{"compound": "Bi2O2Se", "space_group": "Pnnm", "system": "(010) surface, from the bulk band edges", "method": "ML-HSE06", "E_vac − E_VBM [eV]": 5.79}
{"compound": "amorphous TeO2-doped Al2O3 (21.4 mol% TeO2)", "method": "ML-r2SCAN", "remark": "a learned potential made the glass", "estimated electronic band gap taking tail states into account [eV]": 3.47}
{"compound": "Al4Lu6O18SmY", "space_group": "P6_4", "method": "ML-r2SCAN", "remark": "without LO-TO splitting", "highest phonon wavenumber at q = 0 (without LO–TO splitting) [cm⁻¹]": 829}
{"compound": "a-HfO2-La2O3-B2O3 (21.2 mol% La2O3 and 11.3 mol% B2O3, balance HfO2)", "method": "ML-r2SCAN with HSE06's shift", "remark": "a learned potential made the glass; this method failed a lab check", "estimated optical gap E_opt from Tauc extrapolation [eV]": 5.60}